Estimates from a network trained on simulations for possibly hypothetical materials:

Calculations on a neutral Sn vacancy in HfSnS3 (Pnma) (Sn-rich) with ML-r2SCAN+rVV10 yield a formation energy of 2.68 eV.